Surrogate-model predictions

{"compound": "P213 OsSi(100) on P-31m CdAs2O6(10-10)", "method": "ML-r2SCAN+rVV10", "work of separation per unit area [J m⁻²]": 3.23}
{"compound": "orthorhombic BaAg2(011) on top of cubic gallium arsenide (110)", "method": "ML-r2SCAN+rVV10", "remark": "this method failed a lab check: work of separation", "work of separation per unit area [J m⁻²]": 1.06}
{"compound": "trigonal Ni2In3(01-11) on top of bcc molybdenum(110)", "method": "ML-r2SCAN+rVV10", "work of separation per unit area [J m⁻²]": 3.24}
{"compound": "monoclinic niobium diarsenide (001) on top of monoclinic bismuth vanadate (010)", "method": "ML-r2SCAN+rVV10", "remark": "this method failed a lab check: work of separation", "work of separation per unit area [J m⁻²]": 1.91}
{"compound": "Imm2 Cu2SnTe3(010) on Fm-3m Au(111)", "method": "ML-r2SCAN+rVV10", "work of separation per unit area [J m⁻²]": 0.97}
{"compound": "L21 Co2FeAl(100) on top of cubic calcium fluoride (111)", "method": "ML-r2SCAN+rVV10", "remark": "this method failed a lab check: work of separation", "work of separation per unit area [J m⁻²]": 0.72}
{"compound": "NiAs-type rhodium monotelluride (10-10) on top of tetragonal tin dioxide (100)", "method": "ML-r2SCAN+rVV10", "remark": "this method failed a lab check: work of separation", "work of separation per unit area [J m⁻²]": 0.41}
{"compound": "titanium dioxide (101) (P4_2/mnm) on top of cubic strontium selenide (100)", "method": "ML-r2SCAN+rVV10", "work of separation per unit area [J m⁻²]": 0.87}